Machine-learning estimates, not calculations

| formula | space group | system | functional | remark | result |
|---|---|---|---|---|---|
| 4H-silicon carbide | P6_3mc, No. 186 | pair made of F substituting for C and Pd substituting for Si | estimated HSE | shallow levels aren't counted | acceptor level (0/1-) above Ev 2.23 eV |
| HfSiO4 | I41/amd | Ga on Si's site next to interstitial H | estimated HSE | shallow levels aren't counted | transition level (0/2-) above Ev 5.23 eV |
| cubic diamond (carbon) | - | pair made of a substitutional Be atom and a substitutional Be atom | ML-predicted HSE | shallow levels aren't counted | donor level (1+/0) above Ev 0.2 eV |
| m-hafnium oxide | - | pair made of P substituting for O and Li at an interstitial site | ML-estimated HSE | shallow levels aren't counted | transition level (4+/2+) above Ev 2.19 eV |